Surrogate-model predictions for materials that may not exist (not calculations).

ML-r²SCAN predicts that the neutral tin vacancy in Fe$_2$Rh$_3$Sn in Cmmm (Sn-rich) has a total moment difference (final − initial) of 0.16 μB.